Approximate values: calculated results with some random noise added.

As for the Al₀.₂₅Ga₀.₇₅N/GaN(0001) heterojunction with an interfacial Sb_N defect (2.85×10¹⁴ per cm²), the partition energy (inside Al0.25Ga0.75N less inside GaN) with approximate r2SCAN meta-GGA comes out at about 0.46 eV.
The partition energy (inside AlN less inside GaN) for the AlN/GaN(0001) heterojunction with an interfacial As_N defect (2.85×10¹⁴ per cm²), according to approximate HSE06 hybrid DFT, is 1.4 eV.
The approximate HSE06 hybrid DFT number for the partition energy (inside Si0.5Ge0.5 less inside Si) of Sb in place of Ge or Si at the interface of Si0.5Ge0.5 on Si(111) (1.95×10¹⁴ per cm²) (remark: the alloy is an ordered stand-in) is about 0.1 eV.
Approximate HSE06 hybrid DFT predicts the partition energy (inside In0.25Ga0.75As less inside GaAs) for the In₀.₂₅Ga₀.₇₅As/GaAs(001) heterojunction with an interfacial Bi_As defect (1.56×10¹⁴ per cm²) to be about 0.21 eV.
The approximate HSE06 hybrid DFT result for the partition energy (inside Al0.5Ga0.5As less inside GaAs) of the Al₀.₅Ga₀.₅As/GaAs(001) heterojunction with an interfacial O_As defect (1.56×10¹⁴ per cm²) is about -1.18 eV.
The short answer is that the approximate r2SCAN meta-GGA partition energy (inside In0.5Al0.5As less inside In0.5Ga0.5As) for Mg substituting for Al, Ga or In at the In₀.₅Al₀.₅As/In₀.₅Ga₀.₅As(001) interface (1.44×10¹⁴ per cm²) is about 0.08 eV.
Going by approximate r2SCAN meta-GGA, the partition energy (inside Si0.5Ge0.5 less inside Si) for Li as an interstitial at the interface of Si0.5Ge0.5 on Si(110) (1.19×10¹⁴ per cm²) (remark: the alloy is an ordered stand-in) should be 0.0 eV.
Approximate HSE06 hybrid DFT partition energy (inside Ge less inside Si) for Cl as an interstitial at the interface of Ge on Si(111) (1.95×10¹⁴ per cm²) (remark: another sort of site lies lower): about -0.23 eV.
Q: What is the approximate r2SCAN meta-GGA partition energy (inside In0.5Al0.5As less inside InP) for Si replacing Al or In at the interface of In₀.₅Al₀.₅As grown on InP(001) (1.43×10¹⁴ per cm²)? A: 0.29 eV.
As for indium substituted for germanium or silicon at the interface of Si₀.₇₅Ge₀.₂₅ grown on Si(001) (1.69×10¹⁴ per cm²) (remark: the alloy is an ordered stand-in), the partition energy (inside Si0.75Ge0.25 less inside Si) with approximate HSE06 hybrid DFT comes out at about -0.13 eV.
For Ge on (001)-oriented Si₀.₂₅Ge₀.₇₅ with As occupying Ge or Si lattice sites at the interface (1.59×10¹⁴ per cm²) (remark: the alloy is an ordered stand-in), we find the approximate HSE06 hybrid DFT partition energy (inside Ge less inside Si0.25Ge0.75) to be about 0.11 eV.
Checked the approximate HSE06 hybrid DFT partition energy (inside In0.5Al0.5As less inside InP) for Ga replacing Al or In at the interface of In₀.₅Al₀.₅As grown on InP(001) (1.43×10¹⁴ per cm²) and got 0.07 eV.
Checked the approximate r2SCAN meta-GGA partition energy (inside Si0.5Ge0.5 less inside Si) for carbon substituted for germanium or silicon at the interface of Si₀.₅Ge₀.₅ grown on Si(111) (1.95×10¹⁴ per cm²) (remark: the alloy is an ordered stand-in) and got about 0.05 eV.
The approximate HSE06 hybrid DFT value of the partition energy (inside In0.25Ga0.75As less inside GaAs) for Cd replacing Ga or In at the interface of In₀.₂₅Ga₀.₇₅As grown on GaAs(001) (1.56×10¹⁴ per cm²) is -0.13 eV.
Q: What is the approximate HSE06 hybrid DFT partition energy (inside Si0.5Ge0.5 less inside Si) for tin substituted for germanium or silicon at the interface of Si₀.₅Ge₀.₅ grown on Si(111) (1.95×10¹⁴ per cm²) (remark: the alloy is an ordered stand-in)? A: 0.1 eV.
Next is Al replacing Ga or In at the interface of In₀.₂₅Ga₀.₇₅N grown on GaN(0001) (2.85×10¹⁴ per cm²), where approximate r2SCAN meta-GGA puts the partition energy (inside In0.25Ga0.75N less inside GaN) at about 0.0 eV.
The approximate HSE06 hybrid DFT number for the partition energy (inside Si0.5Ge0.5 less inside Ge) of Li (interstitial) at the boundary between the Si₀.₅Ge₀.₅ layer and the underlying Ge(001) (1.55×10¹⁴ per cm²) (remark: the alloy is an ordered stand-in) is -0.22 eV.
Method: approximate r2SCAN meta-GGA; property: partition energy (inside Ge less inside Si); structure: Cl as an interstitial at the interface of Ge on Si(111) (1.95×10¹⁴ per cm²) (remark: another sort of site lies lower); value: about -0.17 eV.
